1. crystalline PdRu/a-HfO2 interface: ML-r2SCAN meta-GGA (remark: a learned potential made the glass) work of separation with slabs frozen at the interface geometry 1.39 J/m²
2. junction between InP and ZnTe0.5625S0.4375, strained to Zn0.875Cd0.125Se (001): ML-HSE06+SOC (remark: this method failed a lab check) CBM of ZnS0.4375Te0.5625 relative to InP 0.69 eV
3. cubic Ca5O4(OH)2 (#212): ML-HSE06, on the structure from r2SCAN+U ε_inf 2.99
4. Hf2N2Te (P42/mmc), Hf migration by the interstitial mechanism, charge: 2, path: the easiest: ML-HSE06 on a learned potential's paths activation barrier for hopping 1.38 eV